Surrogate-model predictions

Task: estimate the ML-HSE06 result for magnesium incorporated on the hafnium sublattice complexed with vanadium in an interstitial position in baddeleyite-type HfO₂ (remark: shallow levels aren't counted).
Answer: E_CBM - E(-2/-1) 1 eV

Task: estimate the surrogate HSE06 result for a nearest-neighbor pair of interstitial chromium and a barium atom occupying an indium site in InGaZnO4 [P2/m] (an ordered alloy) (remark: shallow levels aren't counted).
Answer: +2/+1 ionization level above the VBM 1.69 eV

Task: estimate the surrogate HSE06 result for one N atom in an interstitial position immediately neighbouring Al on the Si sublattice in silicon.
Answer: binding energy (positive if they attract) (between neutral defects) 1.64 eV

Task: estimate the ML-HSE06 result for the Fe_Al-Ta_Al pair in theta-Al2O3 [C2/m].
Answer: pair binding energy at total charge 0 1.08 eV